Estimated by a model fitted to DFT

- baddeleyite-type HfO$_2$, defect pair of a phosphorus-on-oxygen substitution and cobalt at an interstitial site: ML-estimated HSE06 hybrid DFT complex binding energy (isolated defects minus complex) for P$_\text{O}^{-}$ + Co$_\text{i}^{2+}$ -> (P$_\text{O}$–Co$_\text{i}$)$^{+}$ 1.27 eV